Machine-learning estimates, not calculations

Task: estimate the estimated r2SCAN+rVV10 result for Pnma YAlO3(001) on Pnma Sn2S3(101).
Answer: separation work 0.5 J m-2

Q: What does estimated r2SCAN+rVV10 give for a film of Ce (001) on RhSi (001) (remark: this method has passed no lab check, and failed one on pairs that react)?
A: The ideal work of separation (W_sep) is 3.1 J m-2.

Task: estimate the estimated r2SCAN+rVV10 result for SiC (111)A [F4̄3m] with an AlN (0001)B overlayer.
Answer: separation work 7.1 J m-2

Task: estimate the estimated r2SCAN+rVV10 result for SrS₂ (100) with a tetragonal YSi₂ (001) overlayer (remark: this method failed a lab check: work of separation).
Answer: separation work 1.1 J m-2